Machine-learning estimates, not calculations

P4/mmm CoPt(100) on P21/m MoTe2(001) by estimated r2SCAN+rVV10 => interface separation energy 1.5 J m⁻²
orthorhombic Co2Si(001) covered by orthorhombic WP2(021) by estimated r2SCAN+rVV10 => interface separation energy 3.3 J m⁻²
Pnma Cr3C2(001) on Cmcm KCuO2(010) by estimated r2SCAN+rVV10 (remark: this method failed a lab check: work of separation) => interface separation energy 0.6 J m⁻²
C2/m BaBiO3(10-1) on F-43m LiAlGe(110) by estimated r2SCAN+rVV10 => interface separation energy 2.8 J m⁻²
cubic VH2(111) covered by rhombohedral PtCoO2(0001) by estimated r2SCAN+rVV10 => interface separation energy 4.5 J m⁻²
P-3m1 Ta2C(01-11) on I41/amd Sn(100) by estimated r2SCAN+rVV10 => interface separation energy 2.4 J m⁻²
R-3m Bi(0001) on F-43m AlP(111)A by estimated r2SCAN+rVV10 (remark: this method failed a lab check: work of separation) => interface separation energy 0.7 J m⁻²
Pm-3n V3Sb(110) on Fm-3m BaTe(100) by estimated r2SCAN+rVV10 (remark: this method failed a lab check: work of separation) => interface separation energy 1.4 J m⁻²
tetragonal Ba2Nb5O9(001) covered by cubic NdMg2(100) by estimated r2SCAN+rVV10 => interface separation energy 2 J m⁻²
cubic BaF2(110) covered by cubic ScPdSb(100) by estimated r2SCAN+rVV10 => interface separation energy 0.8 J m⁻²
AgMg(110) on Ta2O5(110) (B-type pentoxide structure) by estimated r2SCAN+rVV10 (remark: this method failed a lab check: a work of adhesion's change between two substrates) => work of interfacial separation per unit area 1.3 J m⁻²
tetragonal Hf3Si2(100) covered by hexagonal Sr(0001) by estimated r2SCAN+rVV10 => interface separation energy 1.7 J m⁻²